| Compound | Space group | Method | Abbe number |
|---|---|---|---|
| TeH₇N₇O₄ | #7 | ML-r2SCAN+rVV10 shifted to the HSE06 gap | 27 |
| FrCoAlF₆ | #74 | ML-r2SCAN+U+rVV10 shifted to the HSE06 gap | 93 |
| MgAl₂SiO₆ | #5 | ML-r2SCAN shifted to the HSE06 gap | 79 |
| RbClO₄ | #216 | ML-r2SCAN shifted to the HSE06 gap | 80 |
| MgTa₂N₄ | #62 | ML-r2SCAN shifted to the HSE06 gap | 10 |
| CH4FMgTl3O7P2 | P21/m | ML-r2SCAN+rVV10 shifted to the HSE06 gap | 28 |
| CH₇N₇O₄ | #2 | ML-r2SCAN+rVV10 shifted to the HSE06 gap | 22 |
| C₁₂H₈Br₂BaN₄ | #58 | ML-r2SCAN+rVV10 shifted to the HSE06 gap | 16 |
| ZrSnSiO₆ | #9 | ML-r2SCAN shifted to the HSE06 gap | 45 |
| CaPt(BO₃)₂ | #148 | ML-r2SCAN shifted to the HSE06 gap | 25 |
| KNb13O33 | C2/m | ML-r2SCAN shifted to the HSE06 gap | 22 |
| C₇H₁₄ClOSe₂Sn | #2 | ML-r2SCAN+rVV10 shifted to the HSE06 gap | 23 |
| Sr2(HF)2(HF2)2(PF6)F | P4122 | ML-r2SCAN shifted to the HSE06 gap | 128 |
| C₂₁H₁₃N₃O₂ | #2 | ML-r2SCAN shifted to the HSE06 gap | 10 |
| (CH₄)₂H₂P₂O₆ | #56 | ML-r2SCAN+rVV10 shifted to the HSE06 gap | 81 |
| K₂UI₈ | #43 | ML-r2SCAN+rVV10 shifted to the HSE06 gap | 7 |
| Cs₃Sm(PO₄)₂ | #164 | ML-r2SCAN shifted to the HSE06 gap | 60 |
| BaCr₁₀Ga₆O₂₅ | #7 | ML-r2SCAN+U shifted to the HSE06 gap | 31 |
| SrThFeRhO₈ | #2 | ML-r2SCAN+U shifted to the HSE06 gap | 7 |
| C₂O₈ClPSe | #4 | ML-r2SCAN+rVV10 shifted to the HSE06 gap | 42 |
| KPbIO6 | P42mc | ML-r2SCAN+U shifted to the HSE06 gap | 16 |
| Rb₂KAsO₄ | #36 | ML-r2SCAN shifted to the HSE06 gap | 54 |
| Be(VO3)2 | C2/c | ML-r2SCAN+rVV10 shifted to the HSE06 gap | 20 |
| LuW₂O₅ | #55 | ML-r2SCAN+U shifted to the HSE06 gap | 10 |